Machine-learning estimates for real and hypothetical materials (not first-principles results):

Calculations on tetragonal GaTa2As2 [I4/mmm] with ML-DFT-r2SCAN yield a resistivity at 300 K of 32.6 μΩ cm.